Estimates, from a fitted model

For each compound: ML-estimated hardness [GPa]; ML-estimated atomic volume [Å³]
LaAl6 = 3.87 20.4
Nb3Sb2 = 4.67 20.1
BaFe2As2O7 = 3.91 13.94
EuLuFeAgS4 = 2.04 21.7
Ba2Tb5BrO9 = 6.4 16.84
Mg2B = 4.27 15.77
Sr3MoO6 = 5.8 14.56
Ru3B = 10.4 11.75